| Crystal | Space group | Method | Remark | Result |
|---|---|---|---|---|
| titanium-aluminum-phosphorus metallic glass (63 at.% Ti, 12 at.% Al and 25 at.% P) | - | ML-r²SCAN | a learned potential made the glass | ρ 4.4 g/cm^3 |
| Be3InAsSe3 | Pmn21 | ML-HSEsol | - | ε_inf 6.7 |
| NiSi2 on 6H-SiC(0001) | - | ML-r2SCAN with HSE06 band edges | this method failed a lab check | Φ_Bn 0.8 eV |
| (100)-oriented Sc3PaReAu4 surface | #28 | ML-r²SCAN | - | γ_surf 1.4 J/m^2 |